Surrogate-model predictions

formula; symmetry; case; functional; remark; result
HfO2; Pca21; Ta on Hf's site next to Ti on Hf's site; ML-estimated DFT-HSE06; -; complex binding energy (positive means attraction) for (Ta_Hf-Ti_Hf)^{2+} from Ta_Hf^{+} + Ti_Hf^{+} 0.03 eV
2H-WSe2; P6_3/mmc; pair made of a vacant Se site and W-site Be (Va_Se–Be_W); ML-predicted DFT-HSE06; shallow levels aren't counted; ε(-/2-) − E_v 1.06 eV
rhombohedral perovskite LaAlO3; -; pair made of Al-site Ta and La-site Sr (Ta_Al–Sr_La); surrogate DFT-HSE06; -; complex binding energy (positive means attraction) for (Sr_La-Ta_Al)^{+} from Sr_La^{-} + Ta_Al^{2+} 0.39 eV
cuprite (Cu2O); -; pair made of an interstitial Ni atom and O-site F (Ni_i–F_O); ML-predicted DFT-HSE06; -; complex binding energy (positive means attraction) for (F_O-Ni_i)^{0} from F_O^{0} + Ni_i^{0} 0.87 eV
4H-SiC; P63mc; Mg on Si's site next to Pt on C's site; ML-predicted DFT-HSE06; shallow levels aren't counted; ε(3+/2+) − E_v 0.14 eV
alpha-Al2O3; -; pair made of an interstitial vanadium atom and an interstitial Co atom; ML-predicted DFT-HSE06; shallow levels aren't counted; ε(+/0) − E_v 6.35 eV
c-In2O3; -; pair made of an interstitial Li atom and a vacant O site (Li_i–Va_O); estimated DFT-HSE06; shallow levels aren't counted; ε(2+/+) − E_v 2.27 eV
tetragonal SrTiO3; I4/mcm; N on O's site next to interstitial Cu; surrogate DFT-HSE06; -; complex binding energy (positive means attraction) for (N_O-Cu_i)^{0} from N_O^{-} + Cu_i^{+} 0.25 eV